| Crystal | Space group | Theory | Remark | Highest Γ-point phonon frequency [1/cm] |
|---|---|---|---|---|
| As2OSeS | P-1 | ML-HSE06+D3 | without LO-TO splitting | 733 |